Surrogate-model predictions

With ML-DFT (r2SCAN), we obtain for v$_\text{Zn}^{×}$ in SnZn$_2$ [C2/c, monoclinic] a vacancy-induced change in total magnetic moment of 0.000 μB.